Surrogate-model predictions

estimated HSE06 hybrid DFT gives Ba on Hf's site next to Na on Hf's site in monoclinic HfO2 in P21/c a binding energy of the complex for Fermi level at the host's own trapped hole's level (energy released on pairing) of 0.76 eV.